Predictions of a model fitted to DFT (not simulated directly)

## BaSnGeO5 [C2/c, #15]
ML-HSE06 results
estimated bandgap energy: 4.04 eV

## Sr4Zn2Cu8Ni7Sb2Te2 [C2/m, #12]
ML-HSE06 results
estimated bandgap energy: 0.00 eV

## Sr3AlF9 [I-43m]
ML-HSE06 results
estimated bandgap energy: 8.77 eV

## Ge3AsCa2 [C2/c, #15]
ML-HSE06 results
estimated bandgap energy: 0.00 eV

## NiIn2SnO6 [R3, #146]
ML-HSE06 results
estimated bandgap energy: 2.74 eV

## Zn2SnGeF10 [R-3, #148]
ML-HSE06 results
estimated bandgap energy: 5.12 eV

## Sr2CuAu3Ga4 [P-4m2, #115]
ML-HSE06 results
estimated bandgap energy: 0.00 eV

## InGaS2 [P63mc]
ML-G0W0 with spin-orbit coupling results
estimated bandgap energy: 2.24 eV

## In2Ga4MoW2N12 [P-1, #2]
ML-HSE06 results
estimated bandgap energy: 2.63 eV

## BaCaMo2O8 [I-4m2, #119]
ML-HSE06 results
estimated bandgap energy: 5.37 eV

## B4S3I4O [P42/mcm, #132]
ML-HSE06 results
estimated bandgap energy: 2.83 eV

## InH17C13N7 [P21, #4]
ML-HSE06 results
estimated bandgap energy: 2.48 eV

## LaHgO2Cl [P21/m, #11]
ML-HSE06 results
estimated bandgap energy: 4.01 eV

## Mg32SnC15 [P1, #1]
ML-HSE06 results
estimated bandgap energy: 0.60 eV

## Sr2PbAs2 [P21/c]
ML-HSE06 results
estimated bandgap energy: 0.87 eV

## Sr7MgY4I4 [Pc, #7]
ML-HSE06 results
estimated bandgap energy: 0.00 eV